Task: estimate the ML-DFT-PBEsol result for AgMgBa<sub>4</sub> in P4/mmm.
Answer: compression modulus 14 GPa

Task: estimate the ML-r2SCAN+U+rVV10 result for U3Cu4TeO16 in P-1 (remark: without LO-TO splitting).
Answer: highest optical phonon frequency at Γ 801 1/cm

Task: estimate the ML-r2SCAN, quasi-harmonic to first order result for Y<sub>9</sub>SiSn<sub>12</sub>Au<sub>13</sub> in Immm.
Answer: mean linear thermal expansion coefficient at 300 K from r2SCAN 14 10⁻⁶/K

Q: What does ML-r2SCAN+rVV10 with HSE06 band edges give for tantalum diarsenide (10-1) on top of InGaO<sub>3</sub>(0001) (remark: this method failed a lab check)?
A: The E<sub>c</sub> − E<sub>F</sub> at the interface is -0.2 eV.

Q: What does ML-r2SCAN+rVV10 give for Zr4PdSiSn2 in I4/mcm?
A: The compression modulus is 131 GPa.

Task: estimate the ML-DFT-r2SCAN result for the (0001) surface of SnZnTeO<sub>6</sub> in P312.
Answer: VBM depth below vacuum 8.0 eV

Q: What does ML-DFT-r2SCAN give for amorphous Si74Ti16B10 oxide (remark: a learned potential made the glass)?
A: The DC dielectric constant is 4.7.

Q: What does ML-r2SCAN+rVV10 give for boron phosphate (100) with a TiW(110) [bcc (110)] overlayer (remark: this method failed a lab check)?
A: The ideal work of separation (W<sub>sep</sub>) is 1.4 J/m2.

Task: estimate the ML-DFT-r2SCAN result for the (0001) surface of SrSb<sub>2</sub>O<sub>6</sub> in P-31m.
Answer: VBM depth below vacuum 5.0 eV

Q: What does ML-r2SCAN+rVV10 give for In5AsSe9 in P63cm?
A: The predicted VBM–CBM gap is 0.9 eV.

Task: estimate the ML-DFT-HSE06 result for Cd<sub>4</sub>OSe<sub>3</sub> in Pmn2<sub>1</sub>.
Answer: high-frequency dielectric constant ε<sub>∞</sub> 6.0

Task: estimate the ML-DFT-r2SCAN result for the (0 0 1) surface of SnSr<sub>2</sub>O<sub>4</sub> in I4/mmm (from the bulk band edges).
Answer: VBM depth below vacuum 4.6 eV